Output of a DFT surrogate for real and hypothetical materials

Formula & Space group & System & Method & Remark & Ionization potential [eV] \\
\hline
(001)-oriented C8H6O5Zn surface & C2/c & from the bulk band edges & ML-HSE06 hybrid DFT & - & 6.9 \\
(10-11)-oriented Bi6O12W surface & R-3 & from the bulk band edges & ML-HSE06 hybrid DFT & - & 5.9 \\
(010)-oriented InN4Tb3 surface & Cm & from the bulk band edges & ML-r2SCAN meta-GGA & 4f levels left out & 3.6 \\
(10-10)-oriented O2Sr surface & P63/mmc & from the bulk band edges & ML-HSE06 hybrid DFT & - & 4.8 \\
(001)-oriented Ba2MgN3Sm surface & P212121 & from the bulk band edges & ML-r2SCAN meta-GGA & 4f levels left out & 1.9 \\
(100)-oriented As4Sr3 surface & Fdd2 & from the bulk band edges & ML-HSE06 hybrid DFT & - & 4.0 \\
(211)-oriented Bi2O9Sc4 surface & Pbam & from the bulk band edges & ML-r²SCAN+U & - & 5.9 \\
La3Y2O5F5 & P2/m & (11-1) surface, from the bulk band edges & ML-HSE06 hybrid DFT & - & 6.7 \\
(100)-oriented F6MnPd surface & Fm-3m & from the bulk band edges & ML-r2SCAN meta-GGA & - & 7.8 \\
(10-10)-oriented CaO8Sc2Si2 surface & P-3 & from the bulk band edges & ML-HSE06 hybrid DFT & - & 7.8 \\
(110)-oriented Ba2CaO6Te surface & Fm-3m & from the bulk band edges & ML-HSE06 hybrid DFT & - & 6.9 \\
(100)-oriented Cr2F10W surface & P-1 & from the bulk band edges & ML-HSE06 hybrid DFT & - & 7.3 \\
(100)-oriented O3W surface & P212121 & from the bulk band edges & ML-HSE06 hybrid DFT & - & 9.4 \\
(10-4)-oriented CaMnP2Zn surface & P21/m & from the bulk band edges & ML-r2SCAN meta-GGA & - & 4.0 \\
(111)-oriented Ba2GeP2 surface & P21/c & from the bulk band edges & ML-HSE06 hybrid DFT & - & 3.2 \\
Rb2PuO2I4 & C2/m & (100) surface, from the bulk band edges & ML-HSE06 hybrid DFT & - & 6.2 \\
(001)-oriented C16H32O4 surface & P-1 & from the bulk band edges & ML-r2SCAN meta-GGA & - & 5.6 \\
K2Ag2IrO4 & P21/c & (10-2) surface, from the bulk band edges & ML-r2SCAN meta-GGA & - & 3.5 \\
(011)-oriented O3SrY surface & Ibca & from the bulk band edges & ML-r2SCAN meta-GGA & - & 4.1 \\
(010)-oriented B28Cu2H28I2N6S2 surface & P-1 & from the bulk band edges & ML-HSE06 hybrid DFT & - & 5.8 \\
(001)-oriented C3GaNSi3 surface & Pmm2 & from the bulk band edges & ML-r2SCAN meta-GGA & - & 4.9 \\
(010)-oriented Ca6Mn5O18Ti surface & P21/c & from the bulk band edges & ML-HSE06 hybrid DFT & - & 7.4 \\
Ca2Si5N8 & Pmn21 & (010) surface, from the bulk band edges & ML-r2SCAN meta-GGA & - & 4.8 \\
Ca5SeO4 & I-4m2 & (1110) surface, from the bulk band edges & ML-HSE06 hybrid DFT & - & 4.3 \\
(001)-oriented B2Fr2H9Li3 surface & P1 & from the bulk band edges & ML-r2SCAN meta-GGA & - & 4.0 \\
(311)-oriented O8P2SnSr surface & C2/c & from the bulk band edges & ML-r2SCAN meta-GGA & - & 8.3 \\
NaLa6TcI12 & R-3 & (0001) surface, from the bulk band edges & ML-r²SCAN+rVV10 & - & 3.9 \\
(111)-oriented BaCoCrF7 surface & P2/c & from the bulk band edges & ML-HSE06 hybrid DFT & - & 7.5 \\
(11-1)-oriented As6Ge2K5Na5 surface & Cm & from the bulk band edges & ML-r²SCAN+rVV10 & - & 2.6 \\
(11-1)-oriented Li2O3V surface & Cc & from the bulk band edges & ML-HSE06 hybrid DFT & - & 5.2 \\
(101)-oriented GaIO3 surface & P212121 & from the bulk band edges & ML-r²SCAN+rVV10 & - & 6.6 \\
(001)-oriented FeNbO4 surface & C2/m & from the bulk band edges & ML-r2SCAN meta-GGA & - & 6.8 \\